Surrogate-model predictions

According to ML-r2SCAN+rVV10, Pt3Si(10-1) [C2/m] on CoGe2(201) [Cmce] has an interfacial work of separation of 2.61 J m-2. At the ML-r2SCAN+rVV10 level, Hf(10-10) [P63/mmc] on MgNb2O6(110) [Pbcn] (remark: this method failed a lab check: work of separation) shows an interfacial work of separation of 3.09 J m-2. At the ML-r2SCAN+rVV10 level, RuO2(110) [P42/mnm] on Li3P(0001) [P63/mmc] (remark: this method failed a lab check: work of separation) shows an interfacial work of separation of 1.32 J m-2. According to ML-r2SCAN+rVV10, TaN(10-11) [P-6m2] on CdS(110) [F-43m] (remark: this method failed a lab check: work of separation) has an interfacial work of separation of 2.46 J m-2. At the ML-r2SCAN+rVV10 level, HfSe3(10-1) [P21/m] on C(110) [Fd-3m] shows an interfacial work of separation of 1.63 J m-2. At the ML-r2SCAN+rVV10 level, PrH2(110) [Fm-3m] on Ir2P(110) [Fm-3m] shows an interfacial work of separation of 3.31 J m-2. According to ML-r2SCAN+rVV10, Ti3O(0001) [P-31c] on PbSe(111) [Fm-3m] (remark: this method failed a lab check: work of separation) has an interfacial work of separation of 2.8 J m-2. At the ML-r2SCAN+rVV10 level, CuSe2(010) [Pnnm] on HfSe3(10-1) [P21/m] (remark: this method failed a lab check: work of separation) shows an interfacial work of separation of 0.44 J m-2. According to ML-r2SCAN+rVV10, Pm-3m HfIr3(110) on P-3m1 Ta2C(01-11) has an interfacial work of separation of 5.64 J m-2. According to ML-r2SCAN+rVV10, CoGe(001) [C2/m] on BaH2(100) [Pnma] (remark: this method failed a lab check: work of separation) has an interfacial work of separation of 2.11 J m-2. At the ML-r2SCAN+rVV10 level, Co2Si(100) [Pnma] on NbSe3(001) [P21/m] shows an interfacial work of separation of 2.47 J m-2. At the ML-r2SCAN+rVV10 level, La2Sn2O7(100) [Fd-3m] on WO3(001) [P4/nmm] shows an interfacial work of separation of 1.15 J m-2. At the ML-r2SCAN+rVV10 level, WC(10-10) [P-6m2] on ScNiSb(110) [F-43m] (remark: this method failed a lab check: work of separation) shows an interfacial work of separation of 3.09 J m-2. At the ML-r2SCAN+rVV10 level, Tl(0001) on Hf-ended HfB2(0001) (aluminium diboride structure) (remark: this method has passed no lab check, and failed one on pairs that react) shows an interfacial work of separation of 2.36 J m-2. At the ML-r2SCAN+rVV10 level, Pa(101) [I4/mmm] on ThOS(001) [P4/nmm] (remark: this method failed a lab check: work of separation) shows an interfacial work of separation of 1.9 J m-2. At the ML-r2SCAN+rVV10 level, R-3c GaF3(01-12) on C2/c LiTa3O8(110) shows an interfacial work of separation of 0.78 J m-2. According to ML-r2SCAN+rVV10, InSe(0001) [R3m] on CaCrO4(101) [I41/amd] has an interfacial work of separation of 0.3 J m-2. According to ML-r2SCAN+rVV10, Y2BiO2(101) [I4/mmm] on Gd2BiO2(103) [I4/mmm] has an interfacial work of separation of 1.29 J m-2. According to ML-r2SCAN+rVV10, R-3m BaGeF6(10-10) on Fm-3m SrO(100) has an interfacial work of separation of 0.41 J m-2. At the ML-r2SCAN+rVV10 level, P4/mmm TaRu(111) on P6422 TaSi2(0001) shows an interfacial work of separation of 4.75 J m-2. At the ML-r2SCAN+rVV10 level, In(101) [I4/mmm] on TbHg(111) [Pm-3m] shows an interfacial work of separation of 2.01 J m-2. According to ML-r2SCAN+rVV10, the Pb(001)–Sn-terminated Ti2SnC(0001) (211 MAX type) interface (remark: this method has passed no lab check, and failed one on pairs that react) has an interfacial work of separation of 1.1 J m-2. According to ML-r2SCAN+rVV10, HfB2(10-11) [P6/mmm] on AcCl3(10-10) [P63/m] (remark: this method failed a lab check: work of separation) has an interfacial work of separation of 0.53 J m-2. According to ML-r2SCAN+rVV10, PtCoO2(0001) [R-3m] on Rh(111) [Fm-3m] has an interfacial work of separation of 5.77 J m-2. According to ML-r2SCAN+rVV10, TbMg(110) [Pm-3m] on LuRh2(100) [Fd-3m] has an interfacial work of separation of 3.22 J m-2. According to ML-r2SCAN+rVV10, C2/c SrAl4O7(100) on C2/m Al2O3(100) has an interfacial work of separation of 0.79 J m-2. According to ML-r2SCAN+rVV10, I41md TaP(001) on Fm-3m VN(100) has an interfacial work of separation of 3.57 J m-2. According to ML-r2SCAN+rVV10, HfSiS(001) [P4/nmm] on GeAsSe(001) [Pnna] (remark: this method failed a lab check: work of separation) has an interfacial work of separation of 0.45 J m-2. At the ML-r2SCAN+rVV10 level, I4/m Ti5Se4(110) on Ibam Ba2ZnAs2(010) (remark: this method failed a lab check: work of separation) shows an interfacial work of separation of 0.69 J m-2. At the ML-r2SCAN+rVV10 level, NiAl(110) [Pm-3m] on V3Ge(110) [Pm-3n] shows an interfacial work of separation of 4.39 J m-2. At the ML-r2SCAN+rVV10 level, the Bi(0001)–CaTiO3(001) (orthorhombic perovskite type) interface (remark: this method failed a lab check: a work of adhesion's change between two substrates) shows an interfacial work of separation of 0.35 J m-2. According to ML-r2SCAN+rVV10, Sr(001) on VB(111) (CrB structure) (remark: this method has passed no lab check, and failed one on pairs that react) has an interfacial work of separation of 2.01 J m-2.